ML estimates for known or invented materials.

Within ML-r²SCAN+rVV10, amorphous ZrO2/WO3-doped SiO2 (10 mol% ZrO2 and 9 mol% WO3) (remark: a learned potential made the glass) is found to have a Young's modulus of 61 GPa.

Within ML-DFT-r2SCAN, amorphous Ca77Ti18Al5 (remark: a learned potential made the glass; the modulus is about 15% above a fully relaxed glass's) is found to have a Young's modulus of 20 GPa.

Within ML-r²SCAN+rVV10, amorphous Ag50Sn21Si19Al10 oxide (remark: a learned potential made the glass) is found to have a Young's modulus of 78 GPa.

Within ML-r²SCAN+rVV10, amorphous Ti56Hf28Si16 oxide (remark: a learned potential made the glass) is found to have a Young's modulus of 117 GPa.

amorphous ZnO-HfO2 (27 mol% HfO2, balance ZnO) was studied in ML-r²SCAN+rVV10 (remark: a learned potential made the glass), where its Young's modulus equals 103 GPa.

Within ML-r²SCAN+rVV10, amorphous BaO-ZrO2-TiO2 (21 mol% ZrO2 and 8 mol% TiO2, balance BaO) (remark: a learned potential made the glass) is found to have a Young's modulus of 49 GPa.

Within ML-r²SCAN+rVV10, amorphous Ga2O3-GeO2 (26.1 mol% GeO2, balance Ga2O3) (remark: a learned potential made the glass) is found to have a Young's modulus of 109 GPa.

amorphous Ge41Te30As29 was studied in ML-r²SCAN+rVV10 (remark: a learned potential made the glass), where its Young's modulus equals 34 GPa.

amorphous Se48Zn36Zr16 oxide was studied in ML-r²SCAN+rVV10 (remark: a learned potential made the glass), where its Young's modulus equals 57 GPa.

Within ML-r²SCAN+rVV10, amorphous La90N10 at 2.402 g/cm³ (remark: a learned potential made the glass) is found to have a Young's modulus of 41 GPa.

amorphous In0.58Ga0.28Sn0.14O1.57 was studied in ML-r²SCAN+rVV10 (remark: a learned potential made the glass), where its Young's modulus equals 114 GPa.

amorphous Co60B32Ta4P4 was studied in ML-DFT-r2SCAN (remark: a learned potential made the glass; the modulus is about 15% above a fully relaxed glass's), where its Young's modulus equals 214 GPa.

amorphous AlOxNy (N/(N+O) = 0.72) was studied in ML-r²SCAN+rVV10 (remark: a learned potential made the glass), where its Young's modulus equals 219 GPa.

amorphous Te40Si35Ge25 was studied in ML-r²SCAN+rVV10 (remark: a learned potential made the glass), where its Young's modulus equals 39 GPa.

Within ML-r²SCAN+rVV10, amorphous Sn54Te39Se7 (remark: a learned potential made the glass) is found to have a Young's modulus of 28 GPa.

Within ML-DFT-r2SCAN, amorphous Fe58B31Mo11 (remark: a learned potential made the glass; the modulus is about 15% above a fully relaxed glass's) is found to have a Young's modulus of 204 GPa.